Every entry in this file is a machine-learned estimate of what the listed functional would return, not a calculated or measured result. Some random noise has been added.

Applied to a vanadium interstitial neighboring carbon replacing silicon in zinc-blende SiGe (F-43m, no. 216, an ordered alloy), surrogate HSE06 gives the binding energy for neutral pair from neutral constituents (> 0 is attractive) as 0.8 eV.
Property: binding energy (positive if they attract) (between neutral defects); system: the Au–Cu complex (Au<sub>Ge</sub>–Cu<sub>i</sub>) in zinc-blende Si<sub>0.5</sub>Ge<sub>0.5</sub> (alloy with ordered site occupancy); surrogate HSE06 value: 1.3 eV.
In surrogate HSE06, the binding energy of the complex for neutral defects (energy released on pairing) associated with substitutional yttrium next to substitutional germanium (YSi–GeSi) in Si is 0.2 eV.
Based on surrogate HSE06, the attachment energy (one extra neutral interstitial joining a neutral cluster, positive if bound) for the nitrogen interstitial added to a complex of one vacancy and three B on adjoining lattice sites in diamond-cubic Ge (Fd-3m) is estimated at 3.95 eV.
As for the cadmium-fluorine pair (Cd_Ge–F_i) in Ge, the binding energy (neutral defects, energy cost of separating the pair) with surrogate HSE06 comes out at about 1.1 eV.
Here the binding energy (positive if they attract) (between neutral defects) for Cr on Si's site next to S on Ge's site in zinc-blende SiGe (F-43m, an ordered alloy) is given by surrogate HSE06 as 2.1 eV.
In the surrogate HSE06 description of one platinum atom in an interstitial position held at a complex of one vacancy and four In on adjoining lattice sites in diamond-cubic germanium, the incremental binding energy (separate cluster and interstitial minus the combined complex, all neutral) is 1.8 eV.
[surrogate HSE06] The binding energy (positive if they attract) (between neutral defects) for interstitial lithium paired with a substitutional zinc atom in elemental silicon-I is 1.8 eV.
Within surrogate HSE06, the binding energy (positive if they attract) (between neutral defects) for interstitial Al next to interstitial vanadium in diamond-cubic Ge (Fd-3m) comes to about 1.45 eV.
Using surrogate HSE06, we find that the association energy (positive means attraction) for neutral defects for the hydrogen–tantalum complex (H(Si)–Ta(Ge)) in zinc-blende Si0.5Ge0.5 (an ordered alloy) is 2.7 eV.
For carbon at an interstitial site trapped by the S3V cluster in diamond cubic Si (Fd-3m), the capture energy (drop in energy on adding one neutral interstitial to the neutral cluster) expected from surrogate HSE06 is about 1.3 eV.
Going by surrogate HSE06, the binding energy Eb (isolated defects minus complex) for neutral pair from neutral constituents for the (Cl_{i} + Zn_{i}) complex in germanium should be about 1.5 eV.
The table lists the surrogate HSE06 association energy (energy released on pairing) for neutral pair from neutral constituents for the Ni_Ge-Pd_i associate in zincblende SiGe (an ordered alloy) as 1.3 eV.
The surrogate HSE06 result for the attachment energy (one extra neutral interstitial joining a neutral cluster, positive if bound) of an interstitial manganese atom attached to a vacancy with two As on neighbouring lattice sites in diamond-cubic Ge (Fd-3m) is 3.8 eV.
For Al on Si's site next to interstitial Ti in diamond cubic Si (Fd-3m), the Eb (energy cost of separating the pair) for neutral defects expected from surrogate HSE06 is 2.0 eV.
This section concerns a pair made of Mg incorporated on the Si sublattice and O incorporated on the Ge sublattice in zincblende Si0.5Ge0.5 (ordered alloy structure), whose complex binding energy (neutral pair from neutral constituents, energy cost of separating the pair) in surrogate HSE06 is 2.60 eV.
In the case of an Au atom occupying a Si lattice site adjacent to interstitial S in zinc-blende SiGe (No. 216, compositionally ordered alloy), the pairing energy (> 0 is attractive) for neutral defects from surrogate HSE06 is 1.0 eV.
Surrogate HSE06 binding energy (positive if they attract) (between neutral defects) for Ba on Si's site next to interstitial Mn in diamond cubic Si (Fd-3m): 3.06 eV.
